ML estimates for real and hypothetical materials (not simulated directly)

When Hf₀.₇₂Si₀.₂₂Y₀.₀₆O₀.₅₄N₀.₉₆ glass is calculated with ML-DFT (r2SCAN) (remark: a learned potential made the glass), the dielectric constant κ (static) is 21.2.

We ran ML-DFT (r2SCAN) on amorphous Fe85Y10Si5 oxynitride with 50% N (remark: a learned potential made the glass) and found that its dielectric constant κ (static) is 17.6.

When Ge₁₄Te₈Se₇₈ glass (at.%) is calculated with ML-DFT (r2SCAN) (remark: a learned potential made the glass), the dielectric constant κ (static) is 9.6.

When BaO–WO₃–ZrO₂ glass (77 mol% BaO, 15 mol% WO₃, 8 mol% ZrO₂) is calculated with ML-DFT (r2SCAN) (remark: a learned potential made the glass), the dielectric constant κ (static) is 15.8.